Machine-learning estimates, not calculations

4H-SiC (P63mc), complex of an extra, interstitial Li atom and an extra, interstitial N atom by surrogate HSE06 (remark: shallow levels aren't counted) => transition level below conduction band (+2/+1) 2.8 eV
beta-Si3N4 (P63/m), Sr substituting for Si paired with a Be_i interstitial by surrogate HSE06 (remark: shallow levels aren't counted) => distance of the +2/+1 level below the conduction band 5.53 eV